Surrogate-model predictions

Within estimated HSE06 hybrid DFT, hydrogen in an interstitial position next to phosphorus substituting for molybdenum in 2H-molybdenum disulphide [P63/mmc, hexagonal] is found to have an Eb (positive if bound) for (P_Mo–H_i)× formed from P_Mo′ + H_i• of 1.44 eV.